# Machine-learning estimates for known or invented materials (not calculations)

Task: estimate the ML-r2SCAN+rVV10 result for Tm2(C3H2O6)3·6H2O (R32).
Answer: incompressibility 44.5 GPa

Q: What does an ML model of a learned potential give for amorphous Si65Ta21Y14 oxide?
A: The density (d) is 3.68 g/cm3.

Task: estimate the ML-RPBE result for an Y2InAl2(100) slab (P4/mbm).
Answer: hydrogen adsorption energy calculated with the RPBE functional -0.60 eV

Task: estimate the ML-r2SCAN+rVV10 with HSE06 band edges result for Au vacancy in RbAuS (Cmcm) (in the growth that favours it most) (remark: further charges may be stable).
Answer: E_form (EF at midgap) 0.27 eV

Task: estimate the ML-r2SCAN result for Sc4Ni2CuZn (R-3m).
Answer: estimated energy gap 0.00 eV

Q: What does ML-r2SCAN give for LiPdSb (Cmmm)?
A: The shear modulus of elasticity is 24.9 GPa.

Q: What does ML-DD-RSH-CAM give for interstitial S in Ca4P6N12S (I-43m) (remark: further charges may be stable)?
A: The E(-1/0) - E_VBM is 4.51 eV.

Task: estimate the ML-r2SCAN+rVV10 with HSE06 band edges result for L10 NbIr(100) on a cubic ZnSe(111)A substrate, coincidence cell 3 (remark: this method failed a lab check).
Answer: Schottky barrier to the conduction band 1.00 eV